Surrogate-model predictions for materials that may not exist (not first-principles results):

Formula & Space group & Functional & Largest atomic moment [μB] \\
\hline
Ir$_3$TiO$_8$ & Immm & ML-DFT (r2SCAN) & 0.233 \\
WVSe$_4$ & P-6m2 & ML-r²SCAN+rVV10 & 0.98 \\
Co$_7$ScNi$_8$F$_{48}$ & R-3 & ML-r²SCAN0 & 2.14 \\
CdV$_2$C & P6$_3$/mmc & ML-DFT (r2SCAN) & 0.40 \\